Estimates, from a fitted model

Furthermore, BaHI₃ exhibits an ML-estimated formation enthalpy per atom of -1.24 eV/atom.